Estimated by a model fitted to DFT

monoclinic ZrO<sub>2</sub>, interstitial vanadium diffusion, q = +2 | estimated r2SCAN | migration barrier: 2.71 eV